## amorphous InGeTe (atomic ratio In:Ge:Te = 6:36:58)
ML-r2SCAN with HSE06's shift results
remark: a learned potential made the glass; this method failed a lab check
predicted Tauc gap: 0.44 eV

## YC2 on Si(001), with segregated Te
ML-r²SCAN results
interface energy: 0.27 J/m²